formula, method, work of adhesion W_adh for rigid separation [J/m2]
monolayer WSSe (Se side down) on Ru(10-11), ML-r2SCAN+rVV10, 1.3
1L WSe2/TiC(100), ML-r2SCAN+rVV10, 0.4
1L Bi2Se3/CoSi2(110), ML-r2SCAN+rVV10, 1.5
monolayer BiOCl on Pd(111), ML-r2SCAN+rVV10, 0.6
1L PdSe2/TiSe2, ML-r2SCAN+rVV10, 0.3
1L BiOCl/Pt(111), ML-r2SCAN+rVV10, 0.5
monolayer PdSe2 on TiTe2, ML-r2SCAN+rVV10, 0.3
monolayer HfSe2 on IrTe2, ML-r2SCAN+rVV10, 0.3
1L WSSe (Se side down)/graphite, ML-r2SCAN+rVV10, 0.3
1L GaTe/Cu3Au(111), ML-r2SCAN+rVV10, 0.7
monolayer MoSi2N4 on Ni(111), ML-r2SCAN+rVV10, 0.5
monolayer ZrS3 on Au(110), ML-r2SCAN+rVV10, 0.7
1L GaTe/TiSe2, ML-r2SCAN+rVV10, 0.2
1L WSi2N4/RhTe2, ML-r2SCAN+rVV10, 0.3
1L MoSSe (S side down)/Y(0001), ML-r2SCAN+rVV10, 2.5
1L Sb2Te3/Pd(111), ML-r2SCAN+rVV10, 1.9